Throughout this document, values are a machine-learned model's estimates of what the named functional would produce, not calculations or measurements. Some random noise has been added.

The entry for a single P atom replacing Si at the buried interface of Fe₃Si-covered Si(111) (remark: an idealized interface) records the surrogate r²SCAN segregation energy (best interface site versus semiconductor bulk, negative values favour pile-up) as -0.34 eV.
Method: surrogate r²SCAN; property: dopant segregation energy; structure: vanadium at an interstitial site placed at the a-TiO₂-on-Si(100) interface (remark: an idealized interface; a learned potential made the glass); value: -0.4 eV.
For an extra Al atom between lattice sites at an interface site in the ScGa₃ (relaxed from COD 1523115)/Si(110) stack (remark: an idealized interface), surrogate r²SCAN gives the dopant segregation energy (best interface site relative to the semiconductor interior, negative if the interface is preferred) as -2.49 eV.
Property: interfacial segregation energy (energy at the preferred interface site, taking the semiconductor interior as zero); system: interstitial Ti at the boundary between Si(111) and a film of Y₅Ge₃ (Mn5Si3 type) (remark: an idealized interface); surrogate r²SCAN value: -1.3 eV.
With surrogate r²SCAN, the segregation energy per dopant atom for the In-on-Ge substitution at the plane of contact between Cu and Ge(100) (remark: an idealized interface) is about -0.86 eV.
Within surrogate r²SCAN, the interfacial segregation energy for O at an interstitial site at an interface site in the Mo₃Si/SiGe(110) stack (remark: an idealized interface) comes to -0.4 eV.
Entry for P occupying one Si site located at the Si(110)/TaB₂ (AlB2 type) boundary (remark: an idealized interface): surrogate r²SCAN segregation energy (minimum dopant energy over interface sites minus its energy within the semiconductor) = about -1.9 eV.
When one Zr atom in an interstitial position in the interfacial region of WSi₂/Ge(110) (remark: an idealized interface) is treated with surrogate r²SCAN, the interface segregation energy is -3.18 eV.
Using surrogate r²SCAN, we find that the segregation energy (energy change on moving the dopant from inside the semiconductor to its most stable interface site) for an extra B atom between lattice sites at the interface that Ge(100) forms with a-Al₀.₈Y₀.₂O₁.₅ (remark: an idealized interface; a learned potential made the glass) is -2.6 eV.
